crystal; space group; functional; formation enthalpy [eV per atom]
monoclinic Be2TeBr3; P2_1/c; ML-r2SCAN+D4; -0.86
hexagonal LaYPd4Ge2; P-6m2; ML-r2SCAN; -0.87